formula & space group & theory & remark & result \\
\hline
ScMgZn4 & Cmmm & ML-r2SCAN meta-GGA & - & ρλ figure of merit along the worst transport axis 15.2 ×10⁻¹⁶ Ω m² \\
Mo3B2(100) (P4/mbm)/AgInS2(110) (I-42d) Schottky contact & - & ML-r2SCAN+rVV10 with HSE06 band edges & this method failed a lab check & Schottky barrier height for holes 1.39 eV \\
Ba2Au4Sn3Bi & P-4m2 & ML-r2SCAN meta-GGA & - & volume per atom 27.1 A^3/atom \\
Bi2MgRuO6 & P21/c & ML-r2SCAN+U & - & separation between the lowest conduction band and the next one of the same spin 0.00 eV \\